{"formula": "AuCa2GaIn2", "sg": "F-43m", "xc": "ML-r²SCAN", "Poisson's ratio σ": 0.279}